formula & symmetry & system & theory & remark & result \\
\hline
K2IrBr2F4(001) surface & No. 12 & from the bulk band edges & ML-r²SCAN & - & VBM depth below vacuum 6.01 eV \\
In0.4375Ga0.5625As0.5625P0.4375/Zn0.375Mg0.625S0.4375Se0.5625 heterojunction on a (001) InP substrate & - & - & ML-HSE06+SOC & this method failed a lab check & conduction band step from In0.4375Ga0.5625As0.5625P0.4375 to Zn0.375Mg0.625S0.4375Se0.5625 0.68 eV \\